Surrogate-model predictions

{"compound": "cubic Nb₃Sn(110) with a cubic PtSn₂(110) overlayer", "method": "surrogate r2SCAN+rVV10", "interfacial work of separation [J/m2]": 3.02}
{"compound": "rhombohedral KErS₂(0001) with a tetragonal Ga₂Te₅(100) overlayer", "method": "surrogate r2SCAN+rVV10", "interfacial work of separation [J/m2]": 0.34}
{"compound": "orthorhombic Bi₂GeO₅(110) with an orthorhombic Bi₂TeO₆(110) overlayer", "method": "surrogate r2SCAN+rVV10", "interfacial work of separation [J/m2]": 1.98}
{"compound": "monoclinic ZrO₂(111̄) with a cubic RuAl(100) overlayer", "method": "surrogate r2SCAN+rVV10", "remark": "this method failed a lab check: work of separation", "interfacial work of separation [J/m2]": 2.16}
{"compound": "orthorhombic Bi₂TeO₅(100) with a rhombohedral NaErS₂(101̄4) overlayer", "method": "surrogate r2SCAN+rVV10", "interfacial work of separation [J/m2]": 0.65}
{"compound": "rhombohedral KTbS₂(0001) with a cubic ZnSe(111)B overlayer", "method": "surrogate r2SCAN+rVV10", "interfacial work of separation [J/m2]": 0.74}
{"compound": "tetragonal Hf₂Ge(211) with an orthorhombic Ti₃B₄(001) overlayer", "method": "surrogate r2SCAN+rVV10", "interfacial work of separation [J/m2]": 3.18}
{"compound": "L12 CuAu₃(100) with a cubic TaIr₃(111) overlayer", "method": "surrogate r2SCAN+rVV10", "interfacial work of separation [J/m2]": 3.84}
{"compound": "antiperovskite K₃OI(100) with a bcc V(100) overlayer", "method": "surrogate r2SCAN+rVV10", "remark": "this method failed a lab check: work of separation", "interfacial work of separation [J/m2]": 1.62}
{"compound": "P6/mmm YGa2(0001) on C2/m CuAl(001)", "method": "surrogate r2SCAN+rVV10", "interfacial work of separation [J/m2]": 2.9}
{"compound": "Zn(0001) on Na2O(111) (antifluorite structure)", "method": "surrogate r2SCAN+rVV10", "remark": "this method failed a lab check: a work of adhesion's change between two substrates", "interfacial work of separation [J/m2]": 0.64}
{"compound": "tetragonal MgH₂(110) with a hexagonal Ru(0001) overlayer", "method": "surrogate r2SCAN+rVV10", "remark": "this method failed a lab check: work of separation", "interfacial work of separation [J/m2]": 2.13}
{"compound": "hexagonal BeO(0001)A with a rhombohedral LaAlO₃(101̄1) overlayer", "method": "surrogate r2SCAN+rVV10", "interfacial work of separation [J/m2]": 3.27}
{"compound": "orthorhombic BiTi₈O₇(010) with a hexagonal NbN(101̄1) overlayer", "method": "surrogate r2SCAN+rVV10", "interfacial work of separation [J/m2]": 3.2}
{"compound": "cubic Nb₃Al₂C(100) with a hexagonal YB₂(101̄1) overlayer", "method": "surrogate r2SCAN+rVV10", "interfacial work of separation [J/m2]": 3.93}
{"compound": "bcc Nb(100) with a fcc Ag(100) overlayer", "method": "surrogate r2SCAN+rVV10", "interfacial work of separation [J/m2]": 2.73}
{"compound": "I41/a CaZnF4(001) on P-1 HfZrO4(001) [baddeleyite (001)]", "method": "surrogate r2SCAN+rVV10", "interfacial work of separation [J/m2]": 2.21}
{"compound": "orthorhombic BiInO₃(110) with a cubic SrZrO₃(100) overlayer", "method": "surrogate r2SCAN+rVV10", "interfacial work of separation [J/m2]": 1.53}
{"compound": "hexagonal Nb₂AlC(0001) with a hexagonal Zr₅Si₃(101̄0) overlayer", "method": "surrogate r2SCAN+rVV10", "interfacial work of separation [J/m2]": 4.65}
{"compound": "CsCl-type TbZn(100) with a tetragonal Ta₂Ni(110) overlayer", "method": "surrogate r2SCAN+rVV10", "interfacial work of separation [J/m2]": 4.02}
{"compound": "Fm-3m YB12(110) on Fd-3m HfW2(110)", "method": "surrogate r2SCAN+rVV10", "interfacial work of separation [J/m2]": 6.35}
{"compound": "rhombohedral Ba₂NF(0001) with a tetragonal Sr₂Nb₅O₉(001) overlayer", "method": "surrogate r2SCAN+rVV10", "remark": "this method failed a lab check: work of separation", "interfacial work of separation [J/m2]": 0.92}
{"compound": "Pnma Co2Si(101) on I4/mcm Zr2Si(211)", "method": "surrogate r2SCAN+rVV10", "interfacial work of separation [J/m2]": 4.48}
{"compound": "cubic InP(100) with a tetragonal TlInSe₂(211) overlayer", "method": "surrogate r2SCAN+rVV10", "interfacial work of separation [J/m2]": 0.77}